Rb3Er2I9 [P63/mmc]
functional: ML-HSE06
birefringence: 0.019